Estimated by a model fitted to DFT

At the ML-estimated r²SCAN+rVV10 level, Sn(110) (I41/amd) on top of Hf5Te4(110) (I4/m) shows a work of separation of 1.02 J/m².

According to ML-estimated r²SCAN+rVV10, P6/mmm FeSn(10-10) on Fm-3m TiN(100) has a work of separation of 1.22 J/m².